Machine-learning estimates, not calculations

{"formula": "C", "sg": "Fd-3m", "case": "Be on C's site next to interstitial K", "xc": "ML-predicted hybrid DFT (HSE06)", "binding energy (positive if they attract) (Fermi level at mid-gap) [eV]": 3.01}
{"formula": "zinc blende GaAs", "sg": "F4̄3m", "case": "Y_{Ga}-Na_{Ga} complex", "xc": "ML-estimated hybrid DFT (HSE06)", "binding energy (positive if they attract) (between neutral defects) [eV]": 0.15}